## Pm-3m MgAg(110) on R-3c NdAlO3(10-11)
ML-r²SCAN+rVV10 with HSE06 band edges results
remark: this method failed a lab check; 4f levels left out
ΦBn: 1.13 eV

## film of Ta2Se3 (10-1) on Ba2ZnN2 (101)
ML-r²SCAN+rVV10 with HSE06 band edges results
remark: this method failed a lab check
ΦBn: 0.83 eV

## film of IrO2 (100) on ZnCl2 (010)
ML-r²SCAN+rVV10 with HSE06 band edges results
remark: this method failed a lab check
ΦBn: 2.64 eV

## film of Cu (100) on SrCO3 (001)
ML-r²SCAN+rVV10 with HSE06 band edges results
remark: this method failed a lab check
ΦBn: 2.98 eV

## Fm-3m Au(110) on C2/c BeP2(11-1)
ML-r²SCAN+rVV10 with HSE06 band edges results
remark: this method failed a lab check
ΦBn: 0.89 eV

## Fm-3m LaTe(100) on I-42d ZnSnAs2(101)
ML-r²SCAN+rVV10 with HSE06 band edges results
remark: this method failed a lab check
ΦBn: 0.14 eV

## film of TiAl3 (001) on Cu2ZnGeTe4 (001)
ML-r²SCAN+rVV10 with HSE06 band edges results
remark: this method failed a lab check
ΦBn: 0.08 eV

## I4/mmm NbGa3(101) on P-3m1 BaMg2P2(0001), fit 3
ML-r²SCAN+rVV10 with HSE06 band edges results
remark: this method failed a lab check
ΦBn: 0.31 eV

## film of body-centered cubic W (110) on SrAgP (10-10)
ML-r²SCAN+rVV10 with HSE06 band edges results
remark: this method failed a lab check
ΦBn: 0.94 eV

## film of Ta (110) on BaMg2P2 (10-11), lattice match 2
ML-r²SCAN+rVV10 with HSE06 band edges results
remark: this method failed a lab check
ΦBn: -0.03 eV

## Fm-3m NbN(100) on I-42d AgGaTe2(101)
ML-r²SCAN+rVV10 with HSE06 band edges results
remark: this method failed a lab check
ΦBn: 0.53 eV

## Pm-3m Ni3Si(100) on F-43m AlP(110)
ML-r²SCAN+rVV10 with HSE06 band edges results
remark: this method failed a lab check
ΦBn: 0.71 eV